Calculated results with some random noise added

Task: estimate the approximate HSE06 result for the (N_O + Y_Zr) complex in tetragonal zirconium orthosilicate (space group I4₁/amd).
Answer: pairing energy for N_O⁺¹ + Y_Zr⁻¹ ⇌ (N_O-Y_Zr)⁰ (energy released on pairing) 0.41 eV

Task: estimate the approximate HSE06 result for Sn on Si's site next to a vacancy of Si in diamond cubic Si (space group Fd-3m).
Answer: pairing energy for Sn_Si⁰ + V_Si⁺¹ ⇌ (Sn_Si-V_Si)⁺¹ (energy released on pairing) 1.36 eV